# A fitted model's guesses for possibly hypothetical materials

ML-RPBE run on V5Mn2Ti4Si3N5 (Ibam), (101) slab finished: adsorption energy of C by RPBE = 1.58 eV
an ML model of the study of adsorption in HSE06+D4 (starting from r²SCAN+rVV10's structures) run on Tl2Zr4BaS11 (R-3m), (10-14) slab finished: adsorption energy of S by HSE06+D4 = -0.01 eV
ML-RPBE run on C16H18 (C2/c), (100) slab finished: adsorption energy of H by RPBE = 0.91 eV
an ML model of the study of adsorption in HSE06+D4 (starting from r²SCAN+rVV10's structures) run on manganese distannide (MnSn2) (P6_222), (10-11) slab finished: adsorption energy of CO by HSE06+D4 = -1.08 eV
ML-RPBE run on Zn2Lu2Si (C2), (001) slab finished: adsorption energy of C by RPBE = 2.07 eV
ML-DFT (r2SCAN) run on ScRu2SiC (Cmcm), (102) surface finished: adsorption energy of H by r2SCAN = -0.86 eV
ML-RPBE run on In9Zn4La11 (R3), (2-1-13) slab finished: adsorption energy of OH by RPBE = -1.99 eV
ML-RPBE run on Bi5Ni2 (I4/mmm), (105) slab finished: adsorption energy of H by RPBE = 0.21 eV
an ML model of the study of adsorption in HSE06 (starting from r²SCAN+rVV10's structures) run on stannite SnZnAg2Te4, (001) slab finished: adsorption energy of H by HSE06 = 1.15 eV
an ML model of the study of adsorption in HSE06 (starting from r²SCAN's structures) run on InLa2Ge (P2_1/m), (10-1) slab finished: adsorption energy of H by HSE06 = -0.43 eV
ML-RPBE run on Ir2ScSiB (I4mm), (110) slab finished: adsorption energy of N by RPBE = -0.84 eV
ML-RPBE run on Y4CO2N (I4/mmm), (107) slab finished: adsorption energy of OH by RPBE = -1.61 eV